# Machine-learning estimates for materials that may not exist (not simulated directly)

[ML-r²SCAN, against HSE06's band edges] Pt2S3 in Fddd, Au on Pt's site: deepest defect level measured from the nearest band edge = 0.45 eV
[ML-r²SCAN, against HSE06's band edges] Ag2Ga2Se3S in C2, F(i): deepest defect level measured from the nearest band edge = 0.38 eV
[ML-r²SCAN+rVV10, against HSE06's band edges] PbTiI6 in P-1, Mn(i): deepest defect level measured from the nearest band edge = 0.6 eV
[ML-r²SCAN, against HSE06's band edges] Al2GeO5 in Pnnm, F(i): deepest defect level measured from the nearest band edge = 1.9 eV
[ML-r²SCAN, against HSE06's band edges] TiSn7O16 in Immm, Cu(Sn): deepest defect level measured from the nearest band edge = 1.4 eV
[ML-r²SCAN, against HSE06's band edges] CaLaHgRhO4 in P2/m, Cs(Ca): deepest defect level measured from the nearest band edge = 0.6 eV
[ML-r²SCAN, against HSE06's band edges] Ba2Ge5N8 in Pmn2_1, Co(i): deepest defect level measured from the nearest band edge = 1.2 eV
[ML-r²SCAN, against HSE06's band edges] zinc monoxide (ZnO) in P6_3mc, Sr(Zn): deepest defect level measured from the nearest band edge = 0.31 eV
[ML-r²SCAN, against HSE06's band edges] Cs2CoSi5S12 in I4/mcm, V on S's site: deepest defect level measured from the nearest band edge = 1.2 eV
[ML-r²SCAN, against HSE06's band edges] ordered Sn0.75Ge0.25O2 in Immm, Tl(i): deepest defect level measured from the nearest band edge = 0.6 eV
[ML-r²SCAN+rVV10, against HSE06's band edges] MoO2 in P63/mmc, As on Mo's site: deepest defect level measured from the nearest band edge = 0.6 eV
[ML-r²SCAN, against HSE06's band edges] Zn2SbN3 in Imm2, Na on Zn's site: deepest defect level measured from the nearest band edge = 0.26 eV
[ML-r²SCAN, against HSE06's band edges] ZnBeSe2 in I-42d, As(Se): deepest defect level measured from the nearest band edge = 1.1 eV
[ML-r²SCAN, against HSE06's band edges] BeS in F-43m, Li on Be's site: deepest defect level measured from the nearest band edge = 0.6 eV
[ML-r²SCAN, against HSE06's band edges] Cu2Si2As2SeS in Pm, H(i): deepest defect level measured from the nearest band edge = 0.33 eV
[ML-r²SCAN, against HSE06's band edges] SmBi2O4I in P4/mmm, Cd on Bi's site (remark: 4f levels left out): deepest defect level measured from the nearest band edge = 0.38 eV
[ML-r²SCAN, against HSE06's band edges] Cu2ZnSiSe2S2 in C2, Li(Zn): deepest defect level measured from the nearest band edge = 0.21 eV
[ML-r²SCAN, against HSE06's band edges] BiAlWO6 in P31c, P(O): deepest defect level measured from the nearest band edge = 1.1 eV
[ML-r²SCAN, against HSE06's band edges] gallium mononitride (GaN) in P6_3mc, Co(Ga): deepest defect level measured from the nearest band edge = 1.3 eV
[ML-r²SCAN, against HSE06's band edges] Mg3PSe2S2 in C2, Ru(Mg): deepest defect level measured from the nearest band edge = 1.1 eV
[ML-r²SCAN, against HSE06's band edges] HfZrSnO6 in P42nm, interstitial O: deepest defect level measured from the nearest band edge = 1.8 eV
[ML-r²SCAN, against HSE06's band edges] Ca2TiO4 in Pnma, Ti(Ca): deepest defect level measured from the nearest band edge = 2.3 eV
[ML-r²SCAN, against HSE06's band edges] AuZn2InS4 in I-42m, Fe on In's site: deepest defect level measured from the nearest band edge = 0.6 eV
[ML-r²SCAN+rVV10, against HSE06's band edges] ZnAl2SiSb4 in I-4, Ni(i): deepest defect level measured from the nearest band edge = 0.37 eV